Throughout this document, values are a machine-learned model's estimates of what the named functional would produce, not calculations or measurements. Some random noise has been added.

What does surrogate HSE06 give for the total binding energy (neutral cluster relative to all its separate neutral parts, positive if bound) of the vacancy-dopant cluster In3BV in diamond cubic silicon? 5.5 eV.
Applied to Cu on Ge's site next to Ga on Ge's site in diamond-cubic Ge (Fd-3m), surrogate HSE06 gives the association energy (neutral pair from neutral constituents, positive if bound) as 0.1 eV.
We report the surrogate HSE06 binding energy (positive if they attract) (between neutral defects) for a Ni-on-Si substitution adjacent to a Mg-on-Si substitution in zinc-blende Si$_{0.5}$Ge$_{0.5}$ (ordered mixed crystal) as 0.3 eV.
The total cluster binding energy obtained with surrogate HSE06 for a single Te2Mg2V defect in diamond-cubic Ge (Fd-3m) (remark: all defects neutral) is 7.08 eV.
For a system consisting of the Fe_Si-Nb_i associate in diamond cubic Si, the surrogate HSE06 binding energy of the complex for neutral defects (energy cost of separating the pair) is 2.4 eV.
We report the surrogate HSE06 E_bind for neutral pair from neutral constituents (> 0 is attractive) for a nearest-neighbor As_Si–Cu_Si pair in zinc-blende Si0.5Ge0.5 (ordered alloy phase) as 0.9 eV.
For Si containing a single vanadium interstitial attached to a vacancy with one C on neighbouring lattice sites, the trapping energy (energy released when the neutral cluster binds one more neutral interstitial) expected from surrogate HSE06 is 4.3 eV.
Question: For the dopant-decorated vacancy NSnV in Si-I, what is the total binding energy (energy released on assembling the neutral cluster from isolated neutral defects) in surrogate HSE06? Answer: 3.5 eV.
Applied to a vacancy decorated with two Al and one B on adjacent substitutional sites in diamond cubic Si (Fd-3m), surrogate HSE06 gives the total complex binding energy (summed formation energies of the neutral constituents minus that of the neutral cluster) as about 3.1 eV.
The value we adopt for the surrogate HSE06 pairing energy (neutral pair from neutral constituents, > 0 is attractive) of iron on the germanium site complexed with chromium on the silicon site (Fe(Ge)–Cr(Si)) in zinc-blende Si0.5Ge0.5 (F-43m, long-range-ordered alloy) is 1.8 eV.
Property: trapping energy (energy released when the neutral cluster binds one more neutral interstitial); system: Li at an interstitial site held at a monovacancy with one C substituted in its first shell in α-Ge; surrogate HSE06 value: 2.67 eV.
With surrogate HSE06, the pairing energy for neutral pair from neutral constituents (isolated defects minus complex) for a Sn-for-Ge substitution neighboring S at an interstitial site (Sn_Ge–S_i) in zinc-blende SiGe (an ordered alloy) is about 0.05 eV.
In the case of the (Na_Si–Ta_i) defect complex in zincblende SiGe (ordered alloy phase), the binding energy (neutral pair from neutral constituents, positive = bound) from surrogate HSE06 is 2.7 eV.
If surrogate HSE06 is used for Mn on Ge's site next to Sr on Si's site in zinc-blende SiGe (F-43m, an ordered alloy), the resulting association energy for neutral defects (energy cost of separating the pair) is 1.58 eV.
Using surrogate HSE06, we find that the incremental binding energy (separate cluster and interstitial minus the combined complex, all neutral) for the complex formed when Hf at an interstitial site joins the dopant-decorated vacancy As4V in diamond-cubic Ge (Fd3̄m) is 1.8 eV.
